CoAl(110)/MoC(10−10) (tungsten carbide structure) was studied in ML-r²SCAN+rVV10 (remark: this method failed a lab check), where its reversible work per unit area to separate the interface into two free surfaces equals 4.47 J m-2.
W(110)/Pd2Si(10−11) (Fe2P structure) was studied in ML-r²SCAN+rVV10 (remark: this method failed a lab check), where its reversible work per unit area to separate the interface into two free surfaces equals 3.76 J m-2.
Cd(0001) on BAs(110) (zinc blende structure) was studied in ML-r²SCAN+rVV10 (remark: this method failed a lab check), where its reversible work per unit area to separate the interface into two free surfaces equals 0.91 J m-2.
Within ML-r²SCAN+rVV10, Co(0001)/CeO2(110) (fluorite structure) (remark: this method failed a lab check) is found to have a reversible work per unit area to separate the interface into two free surfaces of 1.74 J m-2.